Machine-learning estimates, not calculations

1. I4/mcm CsN3(112) on P-3m1 MgCl2(0001): surrogate r²SCAN+rVV10 work of separation per unit area 0.19 J m-2
2. film of W(110) on LaPO4(001): surrogate r²SCAN+rVV10 (remark: this method failed a lab check: a work of adhesion's change between two substrates) interface separation energy 1.12 J m-2
3. Pm-3m BaNbO3(100) on a P4/mmm Ba2Nb5O9(001) substrate: surrogate r²SCAN+rVV10 work of separation per unit area 2.87 J m-2
4. P63/mmc Ta3AlC2(0001) on a P-3m1 PdTe2(0001) substrate: surrogate r²SCAN+rVV10 work of separation per unit area 2.65 J m-2
5. P4/mbm Mo3B2(201) on a Pm-3m NbO(110) substrate: surrogate r²SCAN+rVV10 work of separation per unit area 3.36 J m-2
6. R-3c CaCO3(0001) on a R-3m YOF(0001) substrate: surrogate r²SCAN+rVV10 work of separation per unit area 0.64 J m-2
7. Pnma PtSi(011) on a Fm-3m Na2O(111) substrate: surrogate r²SCAN+rVV10 (remark: this method failed a lab check: work of separation) work of separation per unit area 1.7 J m-2
8. P63cm GdInO3(10-10) on a P42/mnm MgF2(110) substrate: surrogate r²SCAN+rVV10 work of separation per unit area 1.06 J m-2
9. P63/mmc Lu(10-10) on Fm-3m CaS(100): surrogate r²SCAN+rVV10 (remark: this method failed a lab check: work of separation) work of separation per unit area 1.01 J m-2
10. P-3m1 Ta2C(01-11) on an I41/amd Mo2N(100) substrate: surrogate r²SCAN+rVV10 work of separation per unit area 4.17 J m-2
11. P6/mmm YCo5(11-21) on a Pm-3m YbIn(111) substrate: surrogate r²SCAN+rVV10 work of separation per unit area 2.85 J m-2
12. P4/nmm Ta2Se(001) on I4/mcm Fe2B(101): surrogate r²SCAN+rVV10 work of separation per unit area 1 J m-2
13. P-6m2 LiPd(0001) on P63/mmc Ti2AlC(0001): surrogate r²SCAN+rVV10 work of separation per unit area 4.38 J m-2
14. Fm-3m PtIn2(111) on a P-3m1 Sm2O2Se(01-11) substrate: surrogate r²SCAN+rVV10 (remark: this method failed a lab check: work of separation) work of separation per unit area 0.68 J m-2
15. Pnma PtSi(100) on a Pnma GeS(100) substrate: surrogate r²SCAN+rVV10 (remark: this method failed a lab check: work of separation) work of separation per unit area 1.12 J m-2
16. Pm-3m NdCd(111) on a P-3m1 Mg3Sb2(0001) substrate: surrogate r²SCAN+rVV10 (remark: this method failed a lab check: work of separation) work of separation per unit area 1.49 J m-2